Estimated by a model fitted to DFT

Within surrogate r2SCAN+rVV10, Pnma TiSi(110) on I4/mmm In(110) is found to have a work of separation of 1.7 J/m². cubic YMg(110)/cubic TiIr3(111) was studied in surrogate r2SCAN+rVV10, where its work of separation equals 3.7 J/m². Within surrogate r2SCAN+rVV10, hexagonal Nb3Se4(10-10)/tetragonal NbP(101) is found to have a work of separation of 1.6 J/m². orthorhombic ZrSi(010)/hexagonal AlB2(0001) was studied in surrogate r2SCAN+rVV10, where its work of separation equals 3 J/m². Within surrogate r2SCAN+rVV10, rhombohedral Bi3Se4(0001)/hexagonal BaAgP(0001) (remark: this method failed a lab check: work of separation) is found to have a work of separation of 0.7 J/m². Within surrogate r2SCAN+rVV10, hexagonal MoN(11-20)/hexagonal LiPd(10-11) is found to have a work of separation of 3.2 J/m². the Pb(001)/La-terminated X1 oxyorthosilicate-type La2SiO5(010) interface was studied in surrogate r2SCAN+rVV10 (remark: this method failed a lab check: a work of adhesion's change between two substrates), where its work of separation equals 0.5 J/m². Within surrogate r2SCAN+rVV10, hexagonal ZrTe(11-20)/cubic LaSn3(111) is found to have a work of separation of 1.2 J/m².